Rough figures, taken from calculations and perturbed at random.

What does approximate HSE06 hybrid DFT give for the metastable acceptor ionization energy (0/1-) of Ca on Zr's site next to Sr on Zr's site in monoclinic ZrO2 (P21/c) (remark: the host may rearrange around Ca_Zr–Sr_Zr(0))? 1.6 eV.
Method: approximate r2SCAN+rVV10 with HSE06 band edges; property: conduction band offset ΔE_c (positive if lower in MoSi2N4); structure: monolayer AlOCl stacked on monolayer MoSi2N4; value: 2.03 eV.
This section concerns a Σ5(310) grain boundary in Mo with S in hole 1 and S in hole 3, whose E_seg per defect in approximate HSE06 (Ansatz, on a learned potential's structure, coarse mesh) is -2.4 eV.
With approximate PBE0, the (1+/0) charge transition level above the VBM for Ga on Al's site next to La on Al's site in α-Al2O3 (R-3c) is about 1.12 eV.
The approximate HSE06 hybrid DFT number for the pairing energy for neutral defects (> 0 is attractive) of the (P_Si–As_Si) defect complex in zinc-blende SiGe (ordered alloy structure) (remark: As_Si–P_Si(+1) can rearrange into a lower defect; As_Si–P_Si can rearrange into a lower defect; P_Si(+1) can rearrange into a lower defect) is -0.5 eV.
With approximate HSE06 hybrid DFT, the metastable (1-/2-) charge transition level below the CBM for the (Sr_Hf–Mg_Hf) defect complex in o-HfO2 (Pca2_1) (remark: the host may rearrange around Mg_Hf–Sr_Hf(-2)) is about 5.4 eV.
If you need the (1-/2-) charge transition level above the VBM for the V_W defect in 2H-WSe2, approximate HSE06 hybrid DFT gives 0.19 eV.
For reference, the approximate r2SCAN meta-GGA formation energy ΔE_f per vacancy for vacancy-mediated vanadium diffusion on the titanium sublattice in Ti (P6_3/mmc, hcp) (remark: The search reached its limit of time before it had tried every likely hop, so a lower path is likelier than usual) is about 2.2 eV.
Question: For helium interstitial migration in HfSiO4 (I4_1/amd, zircon-type, neutral), what is the upper bound for the barrier height of long-range 3-D migration in approximate r2SCAN meta-GGA? Answer: 0.52 eV.
With exchange and correlation described by approximate HSE06 + spin-orbit coupling, the conduction band offset ΔE_c (positive if lower in GaAs) for the interface of GaAs with Al0.0625Ga0.9375As0.75P0.25 on GaAs(110) is about 0.33 eV.
Approximate r2SCAN meta-GGA predicts the highest solute-jump saddle-point energy E_sp for O migration by the vacancy mechanism in SiC (F-43m, 3C, on C's site, paired with a vacancy of C, charge +2) to be about 2.24 eV.
For monolayer ZrNCl stacked on monolayer PtSe2, the conduction band offset ΔE_c (positive if lower in PtSe2) expected from approximate r2SCAN+rVV10 with HSE06 band edges is -0.23 eV.
The approximate r2SCAN meta-GGA number for the solute-vacancy binding energy (positive when binding is favorable) of diffusion of the Mn_Ta-V_Ta complex in Ta (Im-3m, bcc) is about 0.29 eV.
Entry for the (Re_Mo–Cl_S) defect complex in 2H-MoS2: approximate HSE06 hybrid DFT (2+/1+) charge transition level below the CBM = 1.41 eV.
For tetragonal AgTaF6(001)/cubic Xe(100), approximate r2SCAN+rVV10 with HSE06 band edges gives the conduction band offset ΔE_c (positive if lower in Xe) as about -1.08 eV.
In the approximate r2SCAN meta-GGA description of Sc on Si's site next to Si on C's site in 4H-SiC (P63mc), the pairing energy for Sc_Si^1- + Si_C^0 → (Sc_Si-Si_C)^1- (> 0 is attractive) is about -0.27 eV.
Note on the (Zr_Al–Ti_Al) defect complex in w-AlN: (1-/2-) charge transition level above the VBM with approximate r2SCAN meta-GGA is 4.62 eV.
